Machine-learning estimates, not calculations

surrogate r2SCAN+rVV10 predicts that LaCuOSe(102) (P4/nmm) covered by PaAs₂(001) (P4/nmm) (remark: this method failed a lab check: work of separation) has an interface separation energy of 1.41 J m⁻².

surrogate r2SCAN+rVV10 predicts that Na(110) on CoSi2(110) (fluorite structure) (remark: this method has passed no lab check, and failed one on pairs that react) has a work of interfacial separation per unit area of 1.5 J m⁻².

surrogate r2SCAN+rVV10 predicts that ZrPtGe(001) (Pnma) covered by PtIn₂(111) (Fm-3m) has an interface separation energy of 2.2 J m⁻².

surrogate r2SCAN+rVV10 gives MnPt(110) (P4/mmm) covered by Zr₃AlN(021) (Cmcm) an interface separation energy of 3.66 J m⁻².